Estimates, from a fitted model

Columns: ML-estimated thermal conductivity λ [W/m·K]; ML-estimated isotropic shear modulus [gigapascals]; ML-estimated formation enthalpy [eV/at.]; ML-estimated volume per atom [Å³]
AgGa2LiO4 [I-42d] 3.2 34 -1.8 11.88
LiTmS2 3.2 34 -2.1 20.0
Yb0.94Sc1.06Si2O7 5.0 70 -3.5 12.01
K9TlTe5 0.9 7.5 -1.1 41.9
Ba0.71Sr0.29F2 3.1 27 -4.2 18.66
Zn0.11Ge0.89Te 1.2 20 -0.21 27.3
tricalcium diphosphide 3.9 26 -1.3 27.0
aluminium monobromide 2.4 12 -0.9 26.9
CuGePt 13 43 -0.30 14.20
InNbO2 14 45 -2.0 14.85
CdS0.28Se0.72 [P63mc] 4.5 16 -0.75 27.2
NdK3O3 1.7 19 -2.3 20.4
As7Te12Tl3 0.70 17 -0.12 29.3
Sc3Co5O11.94S0.06 7.3 90 -2.3 9.93
MgHg2O3 3.7 28 -1.3 14.09
BaNiSn 1.7 20 -0.50 27.8
RbBr0.98I0.02 2.4 6.4 -2.0 41.1
MnAs2Se4 2.3 14 -0.35 24.5
Ni3Sb7 34 42 -0.21 21.2
TmSbRu 12 53 -0.78 20.7
SnTe1.99S0.01 1.2 14 -0.22 31.6
BaGeS3 1.1 16 -1.4 26.7
GaCsO2 3.1 30 -2.1 18.28
PbCs2O2 [P-1] 0.77 9 -1.4 27.9
KCdSb0.99P0.01 1.5 14 -0.45 32.0
BaMg3(CO3)4 2.9 42 -2.4 10.76
TmP [Fm-3m] 10 66 -1.7 21.8
ScY5O10H2 2.0 65 -3.5 12.30
NiGd2Te2Se2O14 2.0 35 -1.8 13.73
Zn0.72Co0.28S 5.1 31 -0.9 19.52
Bi3Sc2Rb3S9 0.75 23 -1.2 26.7
Al3InAs4 11 38 -0.51 23.8